Estimated by a model fitted to DFT

Crystal	Case	Theory	Remark	Result
monoclinic HfO$_2$	B–H complex ($\mathrm{B_{Hf}}$–$\mathrm{H_{i}}$)	surrogate HSE06	shallow levels aren't counted	transition level above valence band (+2/+1) 0.44 eV
α-Al$_2$O$_3$	Hf–K complex ($\mathrm{Hf_{Al}}$–$\mathrm{K_{i}}$)	ML-estimated HSE06	-	binding energy (positive if they attract) (Hf_Al(-1) + K_i(+1) → Hf_Al–K_i(0)) 1.46 eV
4H-SiC	Pd–Ni complex ($\mathrm{Pd_{C}}$–$\mathrm{Ni_{i}}$)	ML-estimated HSE06	-	binding energy (positive if they attract) (Pd_C(+1) + Ni_i(0) → Pd_C–Ni_i(+1)) 1.11 eV